Estimates, from a fitted model

Each compound, then its ML-estimated volume per atom [Å³]
cubic Co22Ta (Fd-3m): 11.45
Bi2Zr: 26.2
InTl2AsSb2: 30.6
orthorhombic NO2PF6 (Cmmm): 12.89
CsP: 35.5
LuBa2TeO6: 14.54
Rh2NiO4: 10.78
BH5O0.01N1.99F4: 8.77